# Output of a DFT surrogate for possibly hypothetical materials

[ML-DFT (r2SCAN)] NbMn3Ge2C2 [P3m1]: R(650 nm) = 54.8 %
[ML-DFT (r2SCAN)] Ta4AgGeC2 [P-6m2]: R(650 nm) = 56.8 %
[ML-DFT (r2SCAN)] SrZnIn2 [Cmcm]: R(650 nm) = 58.2 %
[ML-DFT (r2SCAN)] Sc4IrPd2Ag [R-3m]: R(650 nm) = 56.2 %
[ML-DFT (r2SCAN)] La2Ni4SnGe3 [P-4m2]: R(650 nm) = 49.3 %
[ML-DFT (r2SCAN)] MgZr3Ir4 [R-3m]: R(650 nm) = 45.2 %
[ML-DFT (r2SCAN)] ZrTiB4 [P6/mmm]: R(650 nm) = 55.7 %
[ML-DFT (r2SCAN)] BaAu2InSi [P4/nmm]: R(650 nm) = 57.2 %
[ML-DFT (r2SCAN)] Hf6Mg2ReSnAu3 [I4/mmm]: R(650 nm) = 52.2 %
[ML-DFT (r2SCAN)] BaScSn6 [P-6m2]: R(650 nm) = 66.9 %
[ML-DFT (r2SCAN)] Pd2Rh3 [R-3m]: R(650 nm) = 81.2 %
[ML-DFT (r2SCAN)] Sc2NbAl3 [R-3m]: R(650 nm) = 54.1 %
[ML-DFT (r2SCAN)] MgPd4Sn2 [R-3m]: R(650 nm) = 75.0 %
[ML-DFT (r2SCAN)] Ru4RhGa5 [P4/mmm]: R(650 nm) = 36.1 %
[ML-DFT (r2SCAN)] La2MnFe4CuSb6 [C2/m]: R(650 nm) = 49.4 %
[ML-DFT (r2SCAN)] Al6CoCuSn4Pt2 [P2]: R(650 nm) = 53.9 %
[ML-DFT (r2SCAN)] NbCoSi5 [P4/mmm]: R(650 nm) = 51.6 %
[ML-DFT (r2SCAN)] Sc2CoRhGa10 [P4/mmm]: R(650 nm) = 55.8 %
[ML-DFT (r2SCAN)] CoPt5Cu4 [P4/mmm]: R(650 nm) = 68.6 %
[ML-DFT (r2SCAN)] Mg2IrPd [P4/mmm]: R(650 nm) = 64.4 %
[ML-DFT (r2SCAN)] Ag4In3 [I4/mmm]: R(650 nm) = 78.4 %
[ML-DFT (r2SCAN)] Pt4Sn8Ga [Pmm2]: R(650 nm) = 59.8 %
[ML-DFT (r2SCAN)] Ca3Pd8Cu [R3m]: R(650 nm) = 61.6 %
[ML-DFT (r2SCAN)] Li2Mg3Si2 [R-3m]: R(650 nm) = 48.6 %